# Approximate values from a learned model

compound & space group & functional & result \\
\hline
YBa$_2$SbO$_6$ & Fm-3m & ML-r²SCAN & Young's modulus of elasticity 216 GPa \\
LiNi2Ge2 & I4/mmm & ML-r²SCAN & λ$_{dip}$ (reflectance) 462 nm \\